Surrogate-model predictions

Ge-I, Pt on Ge's site next to interstitial H by surrogate HSE06 => energy released by the reaction Pt_Ge(0) + H_i(-1) → Pt_Ge–H_i(-1) 1.47 eV
polar orthorhombic HfO2, nearest-neighbour configuration of one As atom in place of a host O atom and Sr at a site normally held by Hf by ML-predicted HSE06 => binding energy (positive if they attract) (Fermi level at mid-gap) -0.21 eV
diamond, nearest-neighbour configuration of one C atom in an interstitial position and Si substituting for C by ML-predicted HSE06 => binding energy (positive if they attract) (between neutral defects) 1.21 eV
Hf0.5Zr0.5O2 in hafnia's polar orthorhombic form, with Hf and Zr in alternate (001) planes, empty Hf lattice site next to one Co atom in an interstitial position by surrogate HSE06 => pair binding energy for a Fermi level at mid-gap 3.45 eV